Machine-learning estimates, not calculations

Crystal	Functional	Remark	Work of separation [J/m²]
Au (111)/NbO (110)	estimated r2SCAN+rVV10	this method has passed no lab check, and failed one on pairs that react	2.5
orthorhombic Ti₆Ge₅ (010)/cubic YB₁₂ (100) interface	estimated r2SCAN+rVV10	-	3.2
cubic K₂SnCl₆ (110)/cubic BAs (110) interface	estimated r2SCAN+rVV10	-	0.5
hexagonal TiSe (101̄0)/cubic CdTe (110) interface	estimated r2SCAN+rVV10	this method failed a lab check: work of separation	0.7
P-4m2 InGaSb2(100) [zincblende (110)] on R-3m RbNdSe2(10-14)	estimated r2SCAN+rVV10	-	0.4
rhombohedral RbLuS₂ (101̄1)/rhombohedral KSmS₂ (101̄1) interface	estimated r2SCAN+rVV10	-	1.1
L10 MnPt (110)/trigonal Ti₂O (101̄0) interface	estimated r2SCAN+rVV10	-	4.2
tetragonal TiAl (001)/orthorhombic ZrPtGe (001) interface	estimated r2SCAN+rVV10	-	4.4